All values below are estimates from a machine-learned model of what the named method would give, not calculations or measurements. Some random noise has been added.

In this work, the dopant segregation energy (positive if the dopant prefers the semiconductor interior to every interface site) for an interstitial Li atom at the boundary between Si(001) and a film of Sr (remark: an idealized interface) at the estimated r2SCAN level is -0.10 eV.
We consider the H interstitial at the interface of Ru on Si(111) (remark: an idealized interface), for which the estimated r2SCAN segregation energy per atom (most stable interface position minus a position inside the semiconductor) is -1.2 eV.
Note on the Au/SiGe(001) heterointerface hosting the Se-on-Si substitution (remark: an idealized interface): interface segregation energy (referenced to the dopant inside the semiconductor, negative if the best interface site attracts it) with estimated r2SCAN is -1.41 eV.
Entry for an interstitial Ta atom at the interface of ZrGe on Si(111) (remark: an idealized interface): estimated r2SCAN interface segregation energy (referenced to the dopant inside the semiconductor, negative if the best interface site attracts it) = -1.8 eV.
Within estimated r2SCAN, the energy of segregation (dopant at the optimal interface site minus dopant in the semiconductor) for interstitial Mo at the interface between Ir2Si and Si(111) (remark: an idealized interface) comes to about -1.1 eV.
